Predictions of a model fitted to DFT for materials that may not exist

monoclinic TiCa3Ge2O9 (P2_1/c), F atom occupying an O lattice site, in the growth that favours it most by ML-r²SCAN with HSE06 band edges (remark: further charges may be stable) => formation energy (charge 0, Fermi level at VBM) 1.12 eV
monoclinic SeGa2Te3 (C2/m), Br atom occupying a Te lattice site, in the growth that favours it most by ML-r²SCAN+rVV10 with HSE06 band edges (remark: further charges may be stable) => formation energy (charge 0, Fermi level at VBM) 0.99 eV
triclinic In3Al13ScAs17 (P1), Sc-on-Al antisite, in the growth that favours it most by ML-r²SCAN+rVV10 with HSE06 band edges (remark: further charges may be stable) => formation energy (charge 0, Fermi level at VBM) 1.10 eV
hexagonal BaLiAs (P-6m2), Fe atom occupying a Li lattice site, in the growth that favours it most by ML-r²SCAN+rVV10 with HSE06 band edges (remark: further charges may be stable) => formation energy (charge 0, Fermi level at VBM) 1.01 eV
orthorhombic Sn2TiS4 (Pbam), Sn vacancy, in the growth that favours it most by ML-r²SCAN+rVV10 with HSE06 band edges (remark: further charges may be stable) => formation energy (charge 0, Fermi level at VBM) 1.23 eV
monoclinic Bi2AgS3Cl (P2_1/m), Cr atom occupying a Bi lattice site, in the growth that favours it most by ML-r²SCAN+rVV10 with HSE06 band edges (remark: further charges may be stable) => formation energy (charge 0, Fermi level at VBM) 1.36 eV
tetragonal Sn2CdBeAs4 (I-4), Ni atom occupying a Sn lattice site, in the growth that favours it most by ML-r²SCAN+rVV10 with HSE06 band edges (remark: further charges may be stable) => formation energy (charge 0, Fermi level at VBM) 1.73 eV
monoclinic Bi2Te4O11, N atom occupying a Te lattice site, in the growth that favours it most by ML-r²SCAN with HSE06 band edges (remark: further charges may be stable) => formation energy (charge 0, Fermi level at VBM) 3.91 eV
Zn3N2 (Ia-3), Si on N's site, in the growth that favours it most by ML-r²SCAN with HSE06 band edges (remark: further charges may be stable) => formation energy (charge 0, Fermi level at VBM) 4.77 eV
tetragonal copper zinc germanium sulfide (I-4), Au atom occupying a Zn lattice site, in the growth that favours it most by ML-r²SCAN with HSE06 band edges (remark: further charges may be stable) => formation energy (charge 0, Fermi level at VBM) 0.82 eV
tetragonal Sn2ZnMgAs4 (I-4), Al atom occupying a Sn lattice site, in the growth that favours it most by ML-r²SCAN+rVV10 with HSE06 band edges (remark: further charges may be stable) => formation energy (charge 0, Fermi level at VBM) 0.86 eV
monoclinic AgGa2Cr5Li2S12 (Cc), Ag vacancy, in the growth that favours it most by ML-r²SCAN with HSE06 band edges (remark: further charges may be stable) => formation energy (charge 0, Fermi level at VBM) 0.93 eV
tetragonal LaSrSbSe (I4mm), La-on-Sr antisite, in the growth that favours it most by ML-r²SCAN+rVV10 with HSE06 band edges (remark: further charges may be stable) => formation energy (charge 0, Fermi level at VBM) 0.01 eV
triclinic Y2SrSi3O10 (P-1), Zr atom occupying an Y lattice site, in the growth that favours it most by ML-r²SCAN with HSE06 band edges (remark: further charges may be stable) => formation energy (charge 0, Fermi level at VBM) 1.58 eV
rhombohedral Cd2TeSe (R3m), Se-on-Cd antisite, in the growth that favours it most by ML-r²SCAN+rVV10 with HSE06 band edges (remark: further charges may be stable) => formation energy (charge 0, Fermi level at VBM) 1.94 eV
Si3C2S2 (P42/nmc), C on S's site, in the growth that favours it most by ML-r²SCAN+rVV10 with HSE06 band edges (remark: further charges may be stable) => formation energy (charge 0, Fermi level at VBM) 3.59 eV
tetragonal Na2La2O2TeSe (P4mm), Te vacancy, in the growth that favours it most by ML-r²SCAN with HSE06 band edges (remark: further charges may be stable) => formation energy (charge 0, Fermi level at VBM) 0.90 eV
tetragonal AlGaAg2S4 (I-4), interstitial H atom, in the growth that favours it most by ML-r²SCAN with HSE06 band edges (remark: further charges may be stable) => formation energy (charge 0, Fermi level at VBM) 2.40 eV
SrCa2P2 (P-3m1), Si on P's site, in the growth that favours it most by ML-r²SCAN+rVV10 with HSE06 band edges (remark: further charges may be stable) => formation energy (charge 0, Fermi level at VBM) 1.40 eV
AgAl24O36 (P2/m), Al vacancy, in the growth that favours it most by ML-r²SCAN with HSE06 band edges (remark: further charges may be stable) => formation energy (charge 0, Fermi level at VBM) 4.21 eV
orthorhombic Bi2Se2Te (Pnma), Se interstitial, in the growth that favours it most by ML-r²SCAN+rVV10 with HSE06 band edges (remark: further charges may be stable) => formation energy (charge 0, Fermi level at VBM) 1.28 eV
tetragonal ZnBeSi2Sb4 (I-4), Sb vacancy, in the growth that favours it most by ML-r²SCAN with HSE06 band edges (remark: further charges may be stable) => formation energy (charge 0, Fermi level at VBM) 2.71 eV
orthorhombic MgB2C2 (Cmce), Al atom occupying a Mg lattice site, in the growth that favours it most by ML-r²SCAN with HSE06 band edges (remark: further charges may be stable) => formation energy (charge 0, Fermi level at VBM) 1.28 eV
trigonal Hf4Sc4Ge7Se21 (P3), Sc interstitial, in the growth that favours it most by ML-r²SCAN+rVV10 with HSE06 band edges (remark: further charges may be stable) => formation energy (charge 0, Fermi level at VBM) 3.06 eV
BaCd2As2 (Pnma), Ba vacancy, in the growth that favours it most by ML-r²SCAN with HSE06 band edges (remark: further charges may be stable) => formation energy (charge 0, Fermi level at VBM) 1.17 eV
monoclinic Ir2GaBiS6 (P2_1/m), N atom occupying a S lattice site, in the growth that favours it most by ML-r²SCAN with HSE06 band edges (remark: further charges may be stable) => formation energy (charge 0, Fermi level at VBM) 3.14 eV
monoclinic hafnium molybdate (C2/m), Si atom occupying a Hf lattice site, in the growth that favours it most by ML-r²SCAN+rVV10 with HSE06 band edges (remark: further charges may be stable) => formation energy (charge 0, Fermi level at VBM) 1.51 eV
BaCuSF (P4/nmm), W on Cu's site, in the growth that favours it most by ML-r²SCAN with HSE06 band edges (remark: further charges may be stable) => formation energy (charge 0, Fermi level at VBM) 5.02 eV
tetragonal Al4C2SeS (I-4), N atom occupying a C lattice site, in the growth that favours it most by ML-r²SCAN with HSE06 band edges (remark: further charges may be stable) => formation energy (charge 0, Fermi level at VBM) 1.06 eV
orthorhombic Ca2SrSe3 (Immm), Gd atom occupying a Sr lattice site, in the growth that favours it most by ML-r²SCAN+rVV10 with HSE06 band edges (remark: further charges may be stable) => formation energy (charge 0, Fermi level at VBM) 0.36 eV
orthorhombic PbZnP14 (Pnma), S atom occupying a P lattice site, in the growth that favours it most by ML-r²SCAN with HSE06 band edges (remark: further charges may be stable) => formation energy (charge 0, Fermi level at VBM) 1.41 eV
monoclinic ScBa3Sb3 (P2_1/c), Ba vacancy, in the growth that favours it most by ML-r²SCAN+rVV10 with HSE06 band edges (remark: further charges may be stable) => formation energy (charge 0, Fermi level at VBM) 2.56 eV